About these data: all values are estimated by a machine-learned model of the named method and are neither calculated nor measured. Some random noise has been added.

System: the H interstitial trapped by the C4V complex in Si; functional: surrogate HSE06; interstitial trapping energy (energy before capture minus energy after, neutral charge states throughout): about 3.4 eV.
Within surrogate HSE06, the incremental interstitial binding energy for a monovacancy with three C substituted in its first shell in Si (Fd-3m) after capturing a single B interstitial (remark: all defects neutral) comes to 4.5 eV.
When a vacancy decorated with one C and two Ga on adjacent substitutional sites in silicon is treated with surrogate HSE06, the overall cluster binding energy (all species neutral, positive when more stable than the fully separated parts) is about 2.9 eV.
For the Ba(110)/rock salt-type TiN(110) interface after the addition of H at a coverage of 1/3 ML (remark: this method has passed no lab check, and failed one on pairs that react), the impurity-modified work of separation expected from surrogate r2SCAN+rVV10 is 2.2 J/m2.
The surrogate HSE06 result for the neutral-pair binding energy of the nearest-neighbour configuration of interstitial Sc and the N-on-O substitution in polar orthorhombic HfO2 is 4.5 eV.
Result for substitutional Te at the buried interface of Mo-covered Ge(111) (remark: an idealized interface), surrogate r2SCAN level, segregation energy (dopant energy at the best interface site minus that inside the semiconductor): -2.1 eV.
For Pb(001) on YF3(001) (β-YF3 structure) with O at an areal density of 13.0 nm^-2 trapped beneath the film (remark: this method failed a lab check: a work of adhesion's change between two substrates), the surrogate r2SCAN+rVV10 work of separation (relaxed separated slabs minus the joined interface, per unit area, with the impurity on its preferred side) is 0.80 J/m2.
In this work, the dopant segregation energy for interstitial Ru at the junction of Hf5Ge3 and Si(111) (remark: an idealized interface) at the surrogate r2SCAN level is about -2.9 eV.
We report the surrogate r2SCAN+rVV10 relaxed separation work for an overlayer of W(110) on C-ended ζ-Fe2N-type W2C(110) with 3.1 atoms/nm² of H at the buried interface (remark: this method has passed no lab check, and failed one on pairs that react) as about 4.0 J/m2.
What does surrogate r2SCAN give for the segregation energy (minimum dopant energy over interface sites minus its energy within the semiconductor) of interstitial W where Ti3Pd5 (relaxed from COD 1522190) meets Si(110) (remark: an idealized interface)? -1.2 eV.
Here the relaxed work of adhesion for the Sn(100)-on-lithium niobate-type LiNbO3(11-20) interface carrying B impurities at 8.2e14 cm⁻² (remark: not checked against measurements) is given by surrogate r2SCAN as 0.60 J/m².
If surrogate HSE06 is used for an extra Cr atom between lattice sites next to the Be-on-W substitution in bulk 2H-WSe2 (remark: all defects neutral), the resulting pairwise binding energy is about 3.1 eV.
Going by surrogate HSE06, the pair binding strength (energy by which the neutral pair lies below its separate neutral constituents) for the nearest-neighbour pair of interstitial Fe and a single S atom replacing Te in zinc-blende CdTe should be about 0.3 eV.
Question: For a defect pair in SiC (P63mc) with F substituting for C next to the Co interstitial, what is the association energy (energy released on pairing, with all species neutral) in surrogate HSE06? Answer: 3.8 eV.
Here the work of separation after relaxation for the Fe(110)/O-ended PdCoO2(0001) (delafossite structure) interface with 2.9 N atoms per square nanometre (remark: this method has passed no lab check, and failed one on pairs that react) is given by surrogate r2SCAN+rVV10 as about 3.4 J/m2.
What does surrogate r2SCAN give for the bulk-to-interface segregation energy of the Pd_i defect at the interface of Si(111) with an overlayer of MgGa2 (remark: an idealized interface)? -2.28 eV.
